Surrogate-model predictions

Pt (111) (Fm-3m) deposited on BaF2 (111) (Fm-3m) was studied in estimated r2SCAN+rVV10 (remark: this method failed a lab check: work of separation), where its interface separation energy equals 0.65 J m-2.

HoS (100) (Fm-3m) deposited on Ta3S2 (010) (Aem2) was studied in estimated r2SCAN+rVV10, where its interface separation energy equals 0.84 J m-2.

Within estimated r2SCAN+rVV10, Fm-3m SrF2(111) on Fddd Sc2Te3(001) is found to have an interface separation energy of 0.57 J m-2.

Within estimated r2SCAN+rVV10, W2C (101) (Pbcn) deposited on Co2FeGa (111) (Fm-3m) is found to have an interface separation energy of 5.24 J m-2.

Within estimated r2SCAN+rVV10, the Cu3Au (111)–SnO2-terminated BaSnO3 (001) interface (remark: this method failed a lab check: a work of adhesion's change between two substrates) is found to have a work of interfacial separation per unit area of 1.44 J m-2.

Within estimated r2SCAN+rVV10, TiSi (210) (Pnma) deposited on V3B4 (001) (Immm) is found to have an interface separation energy of 3.9 J m-2.

LaGa2 (10-12) (P6/mmm) deposited on Ba3TiS5 (001) (I4/mcm) was studied in estimated r2SCAN+rVV10 (remark: this method failed a lab check: work of separation), where its interface separation energy equals 1.51 J m-2.

Within estimated r2SCAN+rVV10, PtSi (100) (Pnma) deposited on Na (100) (Im-3m) is found to have an interface separation energy of 1.67 J m-2.

I41/amd YSi2(001) on Cmcm ZrGe2(010) was studied in estimated r2SCAN+rVV10, where its interface separation energy equals 2.89 J m-2.

Zr3Al3C5 (0001) (P6_3/mmc) deposited on Co2FeAl (111) (Fm-3m) was studied in estimated r2SCAN+rVV10, where its interface separation energy equals 3.19 J m-2.

Within estimated r2SCAN+rVV10, Si2CN4 (100) (Aea2) deposited on K2SnCl6 (100) (Fm-3m) is found to have an interface separation energy of 0.41 J m-2.

Pm-3m SrZrO3(100) on Fm-3m LiI(110) was studied in estimated r2SCAN+rVV10, where its interface separation energy equals 0.79 J m-2.